Estimates from a network trained on simulations for possibly hypothetical materials (not first-principles results).

According to ML-r²SCAN, a neutral O-site vacancy (V_O) in orthorhombic Y2Mn2O5 in Pbam, #55 (O-rich growth conditions) has a formation energy of 5.27 eV. At the ML-r²SCAN+rVV10 level, a neutral Rb-site vacancy (V_Rb) in orthorhombic ordered Cs0.5Rb0.5SmS2 in Pmma, #51 (Rb-rich growth conditions) shows a formation energy of 3.78 eV. According to ML-r²SCAN, a neutral Ni-site vacancy (V_Ni) in hexagonal Ni3N in P6322, #182 (Ni-rich growth conditions) has a formation energy of 0.67 eV. At the ML-r²SCAN level, a neutral Y-site vacancy (V_Y) in rhombohedral Ba3Y4O9 in R32, #155 (Y-rich growth conditions) shows a formation energy of 12.68 eV. According to ML-r²SCAN, a neutral O vacancy in Sb3Al2O7 in I4/mmm (O-rich) has a formation energy of 3.50 eV. According to ML-r²SCAN, a neutral Pt vacancy in TiPt3O8 in Immm (Pt-rich) has a formation energy of 4.35 eV. According to ML-r²SCAN, a neutral N-site vacancy (V_N) in trigonal Mg2AlN2 in P-3m1, #164 (N-rich growth conditions) has a formation energy of 3.52 eV. According to ML-r²SCAN, a neutral P-site vacancy (V_P) in monoclinic Mo2PS2 in P21/m, #11 (P-rich growth conditions) has a formation energy of 2.38 eV. At the ML-r²SCAN level, a neutral Ir-site vacancy (V_Ir) in tetragonal Ti2Ir9In in P4/mmm, #123 (Ir-rich growth conditions) shows a formation energy of 1.58 eV. At the ML-r²SCAN level, a neutral O-site vacancy (v_O) in tetragonal VPb2O6 in P42/mnm, #136 (O-rich growth conditions) shows a formation energy of 1.50 eV. According to ML-r²SCAN, a neutral Ir-site vacancy (V_Ir) in hexagonal Ir6Sn5O2 in P-62m, #189 (Ir-rich growth conditions) has a formation energy of -0.18 eV. According to ML-r²SCAN+U, a neutral Ga-site vacancy (V_Ga) in tetragonal GaRu2O6 in P42/mnm, #136 (Ga-rich growth conditions) has a formation energy of 6.48 eV.